# Estimates from a network trained on simulations for known or invented materials

W5Ru6Pd in Immm by ML-r2SCAN → imaginary dielectric function ε_2 (interband only) at 0.75 eV 76
SrRhZn3 in C2/m by ML-r2SCAN → imaginary dielectric function ε_2 (interband only) at 0.75 eV 46